Al2B8Ba4Br3NaO18 (P4_2nm, no. 102) was studied in ML-r²SCAN, where its high-frequency dielectric constant equals 2.8.